Output of a DFT surrogate for materials that may not exist.

Crystal	Symmetry	System	Theory	Result
CrMnInSr3O8	No. 38	evaluated at temperature T = 300 K	ML-r²SCAN+U	frequency below which heat is carried (90%) 273 cm-1
BaAl2S2Se2	Cccm	-	ML-r²SCAN+rVV10 shifted to the HSE06 gap	onset of direct absorption at 1 per μm 4.7 eV